{"formula": "amorphous Ca0.6Si0.4O1.4 on GaN", "xc": "ML-r²SCAN with hybrid band edges", "remark": "a learned potential made the glass; this method failed a lab check", "CBO (insulator relative to the semiconductor) [eV]": 2.45}
{"formula": "amorphous BeMgO2 on GaN", "xc": "ML-r²SCAN with hybrid band edges", "remark": "a learned potential made the glass; this method failed a lab check", "CBO (insulator relative to the semiconductor) [eV]": 1.92}
{"formula": "4H-SiC channel with an amorphous Sm0.9Mg0.1O1.45 dielectric", "xc": "ML-r²SCAN with hybrid band edges", "remark": "a learned potential made the glass; this method failed a lab check; 4f levels left out", "CBO (insulator relative to the semiconductor) [eV]": -0.29}
{"formula": "SiGe3 channel with an amorphous Ge0.6Ta0.4O1.6 dielectric", "xc": "ML-r²SCAN with hybrid band edges", "remark": "a learned potential made the glass; this method failed a lab check", "CBO (insulator relative to the semiconductor) [eV]": 1.46}